Machine-learning estimates, not calculations

surrogate HSE06 predicts that Al on Hf's site next to interstitial K in monoclinic HfO2 [P21/c] (remark: shallow levels aren't counted) has an ε(+/0) − E_v of 0.62 eV. estimated HSE06 predicts that the Ti-Ga pair (Ti_Ga–Ga_i) in GaAs (gallium arsenide) has an association energy (Fermi level in the middle of the gap, positive if bound) of 0.52 eV.